GaGe5Bi2Au4 (space group Pmma) | ML-r2SCAN | cohesive energy Ec 3.34 eV/atom